Na3Ti2GaO6 (P63/m) by ML-r2SCAN+U -> mean electron effective mass 1.8 m_e
Ba4Tc3O10 (I4/mmm), Y on Ba's site by ML-r2SCAN with HSE06 band edges (remark: further charges may be stable) -> transition level above valence band (+1/0) 2.4 eV
amorphous V0.7Si0.3O2.35 on 4H-SiC by ML-r2SCAN with hybrid band edges (remark: a learned potential made the glass; this method failed a lab check) -> electron barrier 0.3 eV
Pd11Mn2Mg8Dy2Tb (P4/mmm) by ML-r2SCAN, quasi-harmonic to first order -> mean linear thermal expansion at 300 K by r2SCAN 15 10⁻⁶/K